Estimated by a model fitted to DFT

ML-r2SCAN gives Nb(Si) diffusing via V(Si) [+1] in 3C-SiC a diffusion barrier of 5.83 eV.

ML-predicted HSE06 gives Na at an interstitial site next to the In-on-Hf substitution in polar orthorhombic HfO2 a binding energy (Fermi level at mid-gap) of 0.42 eV.

ML-predicted HSE06 gives Ti on Zr's site next to W on Zr's site in monoclinic ZrO2 (P21/c) (remark: shallow levels aren't counted) a transition level below conduction band (+1/0) of 1.73 eV.